Machine-learning estimates for possibly hypothetical materials

When hexagonal Zr4SnC2P (space group P-6m2, no. 187) is calculated with ML-r2SCAN, the ΔH_f is -1.07 eV/atom.

We ran ML-HSE06 on triclinic C18H38N4O7 (space group P-1, no. 2) and found that its predicted E_gap is 5.90 eV.

We ran an ML model of a dielectric-dependent hybrid with spin–orbit coupling on the Ca0.5Pb0.5Zr0.25Sn0.75O3/Ba0.5Pb0.5Zr0.5Sn0.5O3 heterojunction, strained to KTa0.25Nb0.75O3 (001) (remark: this method failed a lab check) and found that its CBO (Ba0.5Pb0.5Zr0.5Sn0.5O3 − Ca0.5Pb0.5Zr0.25Sn0.75O3) is -0.32 eV.

We ran ML-r2SCAN on rhombohedral NaYO2 (sodium yttrium oxide) (space group R-3m, no. 166) and found that its predicted E_gap is 5.03 eV.